# Properties predicted by machine learning for known or invented materials (not simulated directly)

Within ML-r2SCAN+rVV10, calcium hexaboride-type YB6(111) covered by Sb(0001) (remark: this method failed a lab check) is found to have an ideal work of separation (W_sep) of 0.52 J m⁻².
spinel-type ZnGa2O4(001) covered by CoAl(110) was studied in ML-r2SCAN+rVV10 (remark: this method failed a lab check), where its ideal work of separation (W_sep) equals 1.41 J m⁻².
thortveitite-type Sc2Si2O7(110) covered by In(101) was studied in ML-r2SCAN+rVV10 (remark: this method failed a lab check), where its ideal work of separation (W_sep) equals 0.40 J m⁻².
Within ML-r2SCAN+rVV10, Rh(111) on N-ended Ta2N(−12−11) (ε-Fe2N structure) (remark: this method failed a lab check) is found to have an ideal work of separation (W_sep) of 4.28 J m⁻².